| Formula | Space group | System | Theory | Result |
|---|---|---|---|---|
| Cu2 Hf2 Pb3 | Cmcm, No. 63 | - | ML-r2SCAN | reflectivity at the dip 52.0 % |
| Ga4 Ge1 Ir3 Sr2 | P-4m2, No. 115 | - | ML-r2SCAN | Im ε_inter at ħω = 5 eV 5.44 |
| Ga1 Ge2 Hf4 Sn1 | P-6, No. 174 | - | ML-r2SCAN | resistivity × MFP, worst axis 31.8 ×10⁻¹⁶ Ω m² |
| Ag2 Te3 Zr1(100) surface | P2₁/c, No. 14 | from the bulk band edges | ML-HSE06 | E_vac − E_CBM 4.27 eV |